Estimates, from a fitted model

ML-estimated forbidden gap of Bi0.95PbRh0.05BrO2 at 300 K: 2.5 electron volts
ML-estimated forbidden gap of Hg₁₉P₁₀Br₁₈ at 300 K: 2.0 electron volts